Estimated by a model fitted to DFT

When the Ni–H complex (Ni_{i}–H_{i}) in aluminium nitride is calculated with ML-predicted HSE06 hybrid DFT (remark: shallow levels aren't counted), the transition level ε(0/−1) measured from the VBM is 3.52 eV.
We ran estimated HSE06 hybrid DFT on the C–B complex (C_{Si}–B_{Si}) in β-trisilicon tetranitride (space group P6_3/m, #176) (remark: shallow levels aren't counted) and found that its transition level ε(−2/−3) measured from the VBM is 4.65 eV.
When the Cd–Be complex (Cd_{Mg}–Be_{Mg}) in magnesia is calculated with ML-predicted HSE06 hybrid DFT (remark: shallow levels aren't counted), the transition level ε(+1/0) measured from the VBM is 1.1 eV.
We ran ML-predicted HSE06 hybrid DFT on Ba on Ga's site next to a vacancy of In in CuAu-I ordered InGaAs2 (space group P-4m2) (an ordered alloy) (remark: shallow levels aren't counted) and found that its transition level ε(0/−1) measured from the VBM is 0.52 eV.
When Sc on Si's site next to Sn on Si's site in 4H-SiC (space group P63mc) is calculated with ML-estimated HSE06 hybrid DFT (remark: shallow levels aren't counted), the transition level ε(0/−1) measured from the VBM is 0.53 eV.
We ran ML-HSE06 hybrid DFT on N on Si's site next to interstitial Fe in diamond cubic Si (space group Fd-3m) (remark: shallow levels aren't counted) and found that its transition level ε(+1/0) measured from the VBM is 0.44 eV.
When the S–Al complex (S_{O}–Al_{Y}) in cubic yttrium(III) oxide (space group Ia-3, #206) is calculated with ML-predicted HSE06 hybrid DFT (remark: shallow levels aren't counted), the transition level ε(0/−1) measured from the VBM is 5.47 eV.
When the Ti–Li complex (Ti_{Al}–Li_{Al}) in alpha-aluminium oxide (space group R-3c, #167) is calculated with ML-HSE06 hybrid DFT (remark: shallow levels aren't counted), the transition level ε(+2/+1) measured from the VBM is 0.29 eV.